Predictions of a model fitted to DFT for known or invented materials (not calculations)

When amorphous 28.2B<sub>2</sub>O<sub>3</sub>-44.9SiO<sub>2</sub>-26.9HfO<sub>2</sub> (mol%) is calculated with ML-r²SCAN+rVV10 (remark: a learned potential made the glass), the Young's modulus of elasticity is 55 GPa. When Ca<sub>3</sub>VN<sub>3</sub> (100) with a LaBO<sub>3</sub> (101) overlayer is calculated with ML-r²SCAN+rVV10 (remark: this method failed a lab check), the work of separation W<sub>sep</sub> is 1.22 J m-2.